## amorphous Hf19O11W20Y50 (1.880 g/cm3)
ML-r2SCAN with HSE06's shift results
remark: a learned potential made the glass; this method failed a lab check
n (λ = 633 nm): 2.322